Machine-learning estimates, not calculations

Formula	Functional	Remark	Work of separation [J/m²]
hafnium(10-10) (P6_3/mmc) on a Nb3S4(10-10) (P6_3/m) substrate	estimated r²SCAN+rVV10	-	2.5
Fd-3m HfMo2(110) on Pa-3 RuTe2(110)	estimated r²SCAN+rVV10	this method failed a lab check: work of separation	3.4
P4/nmm CuMnAs(001) on Im-3m Li(100)	estimated r²SCAN+rVV10	-	2.1
La(001) on BaO-ended BaSnO3(001) (cubic perovskite structure)	estimated r²SCAN+rVV10	this method failed a lab check: a work of adhesion's change between two substrates	1.3
Fm-3m PtIn2(111) on I4/mmm Pt2Si(112)	estimated r²SCAN+rVV10	-	2.1
lanthanum oxide (0001) (P-3m1) on a BaMg2As2(0001) (P-3m1) substrate	estimated r²SCAN+rVV10	-	1
P6/mmm SrPd5(10-10) on I41/amd YSi2(001)	estimated r²SCAN+rVV10	-	4.1
chromium(110) on top of divanadium carbide (110) (ζ-Fe2N structure)	estimated r²SCAN+rVV10	this method has passed no lab check, and failed one on pairs that react	3.9
CoSn(0001) (P6/mmm) on a zinc metavanadate (10-1) (C2/m) substrate	estimated r²SCAN+rVV10	this method failed a lab check: work of separation	1.3
tantalum diarsenide (10-1) (C2/m) on a cadmium(10-10) (P6_3/mmc) substrate	estimated r²SCAN+rVV10	-	1
LaPd3(110) (Pm-3m) on a lanthanum oxyfluoride (100) (P4/nmm) substrate	estimated r²SCAN+rVV10	this method failed a lab check: work of separation	1.7
lead sulfide (111) (Fm-3m) on an indium phosphide (111)A (F-43m) substrate	estimated r²SCAN+rVV10	-	0.7